Surrogate-model predictions

- scheelite-type CaWO₄(112) grown on tetragonal CuGaSe₂(101): estimated r2SCAN+rVV10 interfacial work of separation 0.5 J/m2
- face-centered cubic Au(111) grown on B2 LiTl(111): estimated r2SCAN+rVV10 interfacial work of separation 1.74 J/m2
- cubic Pd₃Sn(110) grown on monoclinic ZrTe₃(101̄): estimated r2SCAN+rVV10 interfacial work of separation 2.04 J/m2
- hexagonal YGa₂(0001) grown on orthorhombic Cu₂GeTe₃(101): estimated r2SCAN+rVV10 interfacial work of separation 2.4 J/m2
- Pbcn W2C(101) on P63/mmc Mo2GaC(10-12): estimated r2SCAN+rVV10 interfacial work of separation 4.87 J/m2
- hexagonal PtSb(101̄0) grown on cubic RbAu(100): estimated r2SCAN+rVV10 (remark: this method failed a lab check: work of separation) interfacial work of separation 0.99 J/m2
- film of La(111) on HfO₂(210) (polar orthorhombic hafnia structure): estimated r2SCAN+rVV10 (remark: this method failed a lab check: a work of adhesion's change between two substrates) interfacial work of separation 1.83 J/m2
- cubic V₃Ge(110) grown on cubic PtSn₂(110): estimated r2SCAN+rVV10 interfacial work of separation 3.2 J/m2